Approximate values: calculated results with some random noise added.

Note that the approximate HSE06 hybrid DFT band line-up shift (GaP minus Si) for germanium occupying the silicon site at the interface of GaP grown on (001)-oriented silicon (1.69×10¹⁴ atoms/cm²) is -0.01 eV.
Property: band line-up shift (Si0.75Ge0.25 minus Si); system: nitrogen occupying Ge or Si lattice sites at the interface of Si0.75Ge0.25 on (001)-oriented silicon (0.84×10¹⁴ atoms/cm²) (remark: another sort of site lies lower; the alloy is an ordered stand-in; a nearly equal site gives another shift); approximate r2SCAN meta-GGA value: 0.0 eV.
Checked the approximate HSE06 hybrid DFT band alignment shift δ(E_Ge − E_Si) for Ge on (111) Si with Sn substitution for either Ge or Si at the interface (1.95×10¹⁴ atoms/cm²) and got -0.02 eV.
The entry for Pb in place of Ge or Si at the interface of Si on Si0.75Ge0.25(001) (0.83×10¹⁴ per cm²) (remark: the alloy is an ordered stand-in) records the approximate r2SCAN meta-GGA change in the band offsets of Si relative to Si0.75Ge0.25 as about 0.0 eV.
For reference, the approximate HSE06 hybrid DFT shift in band alignment of In0.5Al0.5As with respect to InP for a substitutional Sc impurity (Al or In site) at the In0.5Al0.5As/InP(001) interface (1.43×10¹⁴ atoms/cm²) is about -0.01 eV.
The approximate r2SCAN meta-GGA value of the change in the band offsets of Si relative to Si0.75Ge0.25 for N substituting for Ge or Si at the Si/Si0.75Ge0.25(001) interface (0.83×10¹⁴ atoms/cm²) (remark: another sort of site lies lower; the alloy is an ordered stand-in; a nearly equal site gives another shift) is 0.0 eV.
As for lead occupying Ge or Si lattice sites at the interface of Si0.75Ge0.25 on (001)-oriented silicon (1.69×10¹⁴ atoms/cm²) (remark: the alloy is an ordered stand-in), the band line-up shift (Si0.75Ge0.25 minus Si) with approximate r2SCAN meta-GGA comes out at about 0.0 eV.
According to approximate HSE06 hybrid DFT, the shift in band alignment of InAs with respect to GaSb for substitutional Sc on the Ga site at the InAs/GaSb(001) interface (1.33×10¹⁴ atoms/cm²) equals -0.01 eV.
Using approximate r2SCAN meta-GGA, we find that the shift in band alignment of In0.5Ga0.5As with respect to InP for Cl_i at the In0.5Ga0.5As/InP(001) heterointerface (1.43×10¹⁴ atoms/cm²) (remark: a nearly equal site gives another shift) is -0.10 eV.
Approximate HSE06 hybrid DFT puts the band line-up shift (GaAs minus Ge) for interstitial oxygen at the interface of GaAs grown on (110)-oriented germanium (1.46×10¹⁴ atoms/cm²) at 0.02 eV.
Method: approximate HSE06 hybrid DFT; property: shift in band alignment of In0.25Ga0.75As with respect to GaAs; structure: a substitutional B impurity (Ga or In site) at the In0.25Ga0.75As/GaAs(001) interface (1.56×10¹⁴ atoms/cm²); value: 0.00 eV.
The approximate HSE06 hybrid DFT functional places the shift in band alignment of AlAs with respect to GaAs for a substitutional Fe impurity (Al or Ga site) at the AlAs/GaAs(001) interface (1.56×10¹⁴ atoms/cm²) at 0.02 eV.
For tin occupying Ge or Si lattice sites at the interface of Si0.75Ge0.25 on (110)-oriented silicon (0.6×10¹⁴ atoms/cm²) (remark: the alloy is an ordered stand-in), we find the approximate r2SCAN meta-GGA band line-up shift (Si0.75Ge0.25 minus Si) to be -0.01 eV.
Method: approximate r2SCAN meta-GGA; property: shift in band alignment of In0.5Al0.5P with respect to In0.5Ga0.5P; structure: substitutional O on the P site at the In0.5Al0.5P/In0.5Ga0.5P(001) interface (1.55×10¹⁴ atoms/cm²); value: about 0.03 eV.
